ML-r2SCAN with HSE06 band edges predicts that Y3Au2 on zinc oxide (0001) (remark: this method failed a lab check) has an electron barrier of -0.34 eV.
ML-r2SCAN+rVV10 gives the (213) CuFr2O2 surface (I4/mmm) a work function of 2.74 eV.
ML-DFT-r2SCAN predicts that Al/Ni site exchange in Al3CuNi2 (Cmmm) (charge: 0) has an energy to exchange two nearby atoms of 1.22 eV.
ML-r2SCAN+rVV10 gives tantalum nitride (100) [Fm-3m]/potassium tantalate (110) [Pm-3m] (remark: this method failed a lab check) a work of separation of 1.68 J/m².